ML-r²SCAN+U predicts that GaMoS3 (C2/c, No. 15) has an elastic constant (C13) of 38 GPa.
ML-r²SCAN predicts that La2MgGe2 (P4/mbm, No. 127) has an elastic constant (C13) of 46 GPa.
ML-r²SCAN+rVV10 predicts that MoNi3P5 (Pmn21, No. 31) has an elastic constant (C13) of 110 GPa.
ML-r²SCAN gives Y2MgCu2SnS7 (I-42m, No. 121) an elastic constant (C13) of 54 GPa.
ML-r²SCAN gives Gd6Lu3AlIn2O18 (C2/m, No. 12) an elastic constant (C13) of 112 GPa.
ML-r²SCAN gives Na4Pt3Ag (Pmm2, No. 25) an elastic constant (C13) of 29 GPa.
ML-r²SCAN predicts that CuRh4Pt (Cmmm, No. 65) has an elastic constant (C13) of 188 GPa.
ML-r²SCAN predicts that Ti3BeB5 (Cmcm, No. 63) has an elastic constant (C13) of 94 GPa.
ML-r²SCAN gives MnFe48Ge15 (Fmm2, No. 42) an elastic constant (C13) of 104 GPa.
ML-r²SCAN gives Y3Mn2Si3 (Cmcm, No. 63) an elastic constant (C13) of 39 GPa.
ML-r²SCAN+rVV10 gives CsAgCu2Se2 (C2/m, No. 12) an elastic constant (C13) of 11 GPa.
ML-r²SCAN predicts that V6(AsF6)F6 (R-3) has an elastic constant (C13) of 49 GPa.
ML-r²SCAN gives Fe6Ge2Sn (P-62m, No. 189) an elastic constant (C13) of 110 GPa.
ML-r²SCAN+rVV10 predicts that C4H18RaCl2O8 (C2/c, No. 15) has an elastic constant (C13) of 17 GPa.
ML-r²SCAN gives Ni8GeP2 (C2/m) an elastic constant (C13) of 155 GPa.
ML-r²SCAN+rVV10 gives Sr6IrSb2 (P-62m) an elastic constant (C13) of 23 GPa.